ML estimates for real and hypothetical materials (not calculations)

| Crystal | Space group | Functional | Estimated direct-gap volume deformation potential aV [eV] |
|---|---|---|---|
| Li2FeScSi4O12 | C2, monoclinic | ML-r2SCAN+U | -1.5 |